Surrogate-model predictions

| crystal | symmetry | case | method | remark | result |
|---|---|---|---|---|---|
| h-BN | P63/mmc | Be on B's site next to F on N's site | ML-estimated DFT-HSE06 | shallow levels aren't counted | trap level E<sub>t</sub> − E<sub>v</sub> (0/−1) 4.19 eV |
| 4H-SiC | P63mc | Au on Si's site next to Na on Si's site | surrogate DFT-HSE06 | shallow levels aren't counted | trap level E<sub>t</sub> − E<sub>v</sub> (+1/0) 0.24 eV |
| tungstenite (tungsten(IV) sulfide) | No. 194 | nearest-neighbor Ge<sub>W</sub>–Ge<sub>W</sub> pair | ML-estimated DFT-HSE06 | shallow levels aren't counted | trap level E<sub>t</sub> − E<sub>v</sub> (0/−1) 0.12 eV |
| polar orthorhombic hafnium(IV) oxide | No. 29 | nearest-neighbor P<sub>Hf</sub>–F<sub>O</sub> pair | ML-predicted DFT-HSE06 | shallow levels aren't counted | trap level E<sub>t</sub> − E<sub>v</sub> (0/−2) 4.88 eV |